Approximate values from a learned model for known or invented materials (not first-principles results)

formula; method; remark; ΦBn [eV]
tantalum nitride (100) contact to ML gallium(II) sulfide; ML-r2SCAN+rVV10 with HSE06 band edges; this method failed a lab check; 0.7